The following values are all machine-learning estimates of the named functional's results, rather than calculations or measurements. Some random noise has been added.

[surrogate HSE06] The interstitial-to-cluster binding energy for interstitial C added to a vacancy whose nearest neighbours include three Ga in Si-I (remark: all defects neutral) is 4.7 eV.
The surrogate HSE06 result for the pair binding energy (neutral pair from neutral constituents, positive = bound) of the hydrogen-platinum pair (H_i–Pt_i) in zincblende SiGe (an ordered alloy) is 1.9 eV.
The surrogate HSE06 prediction for the pairing energy (neutral defects, positive if bound) of a niobium–iron defect pair (Nb_Si–Fe_Si) in zinc-blende Si0.5Ge0.5 (F-43m, no. 216, an ordered alloy) is 1.2 eV.
For Ti in an interstitial position next to C in an interstitial position in silicon-I, surrogate HSE06 gives the pair binding energy for neutral defects (positive if bound) as 1.6 eV.
Modelling a vacancy of Ge next to Na on Ge's site in zinc-blende SiGe (F-43m, an ordered alloy) with surrogate HSE06, one finds that the binding energy of the complex for neutral defects (isolated defects minus complex) is 2.6 eV.
For the E_bind (> 0 is attractive) for neutral defects for Ca on Si's site next to interstitial Pt in diamond cubic Si (Fd-3m), the surrogate HSE06 value is 3.0 eV.
The value we adopt for the surrogate HSE06 complex binding energy for neutral defects (positive means attraction) of the Ta–Sc complex (Ta_i–Sc_i) in diamond cubic Si (Fd-3m) is 1.38 eV.
Here the sequential binding energy (energy with which the preformed neutral cluster holds one further neutral interstitial) for the SbV cluster in diamond cubic silicon (#227) after capturing an extra Sc atom between lattice sites is given by surrogate HSE06 as 3.0 eV.
The surrogate HSE06 value of the E_b (neutral pair from neutral constituents, positive means attraction) for a complex of cobalt at an interstitial site and substitutional gold on the silicon site (Co_{i}–Au_{Si}) in zincblende Si0.5Ge0.5 (F-43m, modeled as an ordered alloy) is about 1.32 eV.
Based on surrogate HSE06, the binding energy (positive if they attract) (between neutral defects) for interstitial C next to interstitial Cr in diamond-cubic Ge (Fd-3m) is estimated at 2.3 eV.
This section concerns Li on Ge's site next to interstitial Sc in zinc-blende SiGe (F-43m, an ordered alloy), whose pairing energy for neutral pair from neutral constituents (positive if bound) in surrogate HSE06 is 3.1 eV.
Going by surrogate HSE06, the capture energy (drop in energy on adding one neutral interstitial to the neutral cluster) for the complex formed when one vanadium atom in an interstitial position joins a vacancy whose nearest neighbours include two As in Ge should be 3.26 eV.
The short answer is that the surrogate HSE06 cluster binding energy (isolated neutral vacancy and dopants minus the neutral cluster) for the S2GeV cluster in Si is about 5.9 eV.
Checked the surrogate HSE06 sequential binding energy (energy with which the preformed neutral cluster holds one further neutral interstitial) for the Co interstitial held at a complex of one vacancy and one Al on adjoining lattice sites in Si-I and got about 2.98 eV.
The value we adopt for the surrogate HSE06 interstitial trapping energy (energy before capture minus energy after, neutral charge states throughout) of an interstitial Ti atom bound to a dopant-vacancy complex of composition InV in diamond-cubic Ge (Fd-3m, #227) is 2.5 eV.
We report the surrogate HSE06 attachment energy (one extra neutral interstitial joining a neutral cluster, positive if bound) for a monovacancy with one Zn substituted in its first shell in germanium after capturing the Ag interstitial as about 3.16 eV.
Within surrogate HSE06, the pairing energy for neutral defects (positive = bound) for the (S<sub>i</sub> + C<sub>i</sub>) complex in germanium comes to 1.2 eV.
The table lists the surrogate HSE06 total binding energy for the vacancy-dopant cluster Be3InV in diamond cubic silicon (remark: all defects neutral) as 5.9 eV.
